Surrogate-model predictions

Crystal	Functional	W_ad (unrelaxed) [J m-2]
Ti(0001)/MoSSe monolayer (Se side down)	ML-r2SCAN+rVV10	2.0
Bi(0001)/GaSe monolayer	ML-r2SCAN+rVV10	0.2
CuZn(110)/SnO monolayer	ML-r2SCAN+rVV10	0.9
Rh(110)/ZrSe2 monolayer	ML-r2SCAN+rVV10	1.8